A fitted model's guesses for real and hypothetical materials.

[ML-r2SCAN+rVV10] Y3LiTe2 [C2/m]: dielectric loss factor ε″ at 633 nm wavelength = 8.3
[ML-r2SCAN+rVV10] In3N2Se [No. 194]: E-modulus = 120 GPa
[ML-r2SCAN meta-GGA] Ti2PdCu2 [No. 187]: logarithmic volume derivative of the magnetic moment = 1.68
[ML-r2SCAN+rVV10] Sr3CaTe4 [P4/mmm]: phonon band center = 104 cm⁻¹